Estimates from a network trained on simulations for real and hypothetical materials (not first-principles results):

We ran ML-r²SCAN+rVV10 on a stack of two PbBi2Se4 monolayers (remark: this method failed a lab check) and found that its separation work is 0.294 J/m².
We ran ML-r²SCAN+rVV10 on a stack of two CrSe2Br2 monolayers (remark: this method failed a lab check) and found that its separation work is 0.229 J/m².
When a stack of two VPS3 monolayers is calculated with ML-r²SCAN+rVV10 (remark: this method failed a lab check), the separation work is 0.264 J/m².
When bilayer Ni5P2Te4 is calculated with ML-r²SCAN+rVV10 (remark: this method failed a lab check), the separation work is 0.397 J/m².
We ran ML-r²SCAN+rVV10 on a stack of two NbTe4I monolayers (remark: this method failed a lab check) and found that its separation work is 0.284 J/m².
When a stack of two NbSiSe3 monolayers is calculated with ML-r²SCAN+rVV10 (remark: this method failed a lab check), the separation work is 0.305 J/m².
We ran ML-r²SCAN+rVV10 on a stack of two ThNI monolayers (remark: this method failed a lab check) and found that its separation work is 0.277 J/m².
When a stack of two BaSe monolayers is calculated with ML-r²SCAN+rVV10 (remark: this method failed a lab check), the separation work is 0.293 J/m².
When a stack of two MoCoSeO6 monolayers is calculated with ML-r²SCAN+rVV10 (remark: this method failed a lab check), the separation work is 0.492 J/m².
We ran ML-r²SCAN+rVV10 on bilayer CuBiSb2S6 (space group 148) (remark: this method failed a lab check) and found that its separation work is 0.346 J/m².
When a stack of two Sb2Se2S monolayers is calculated with ML-r²SCAN+rVV10 (remark: this method failed a lab check), the separation work is 0.297 J/m².
When a stack of two BaPSe3 monolayers is calculated with ML-r²SCAN+rVV10 (remark: this method failed a lab check), the separation work is 0.252 J/m².
When a stack of two GeP2Se6 monolayers is calculated with ML-r²SCAN+rVV10 (remark: this method failed a lab check), the separation work is 0.270 J/m².
When a stack of two FeCl2 monolayers is calculated with ML-r²SCAN+rVV10 (remark: this method failed a lab check), the separation work is 0.207 J/m².
When a stack of two Li2Hf(OH)6 monolayers is calculated with ML-r²SCAN+rVV10 (remark: this method failed a lab check), the separation work is 0.504 J/m².
When bilayer MgIn2Te4 is calculated with ML-r²SCAN+rVV10 (remark: this method failed a lab check), the separation work is 0.241 J/m².
We ran ML-r²SCAN+rVV10 on a stack of two CrSbS4 monolayers (remark: this method failed a lab check) and found that its separation work is 0.272 J/m².
When a stack of two ZrTe5 monolayers is calculated with ML-r²SCAN+rVV10 (remark: this method failed a lab check), the separation work is 0.270 J/m².
We ran ML-r²SCAN+rVV10 on bilayer Ni(OH)2 (remark: this method failed a lab check) and found that its separation work is 0.643 J/m².
When bilayer NiCoTe4 is calculated with ML-r²SCAN+rVV10 (remark: this method failed a lab check), the separation work is 0.712 J/m².
When a stack of two NbOsS4 monolayers is calculated with ML-r²SCAN+rVV10 (remark: this method failed a lab check), the separation work is 0.370 J/m².
We ran ML-r²SCAN+rVV10 on a stack of two MgO monolayers (remark: this method failed a lab check) and found that its separation work is 0.400 J/m².
When bilayer FeCuP2S6 is calculated with ML-r²SCAN+rVV10 (remark: this method failed a lab check), the separation work is 0.271 J/m².
We ran ML-r²SCAN+rVV10 on a stack of two LaI2 monolayers (remark: this method failed a lab check) and found that its separation work is 0.211 J/m².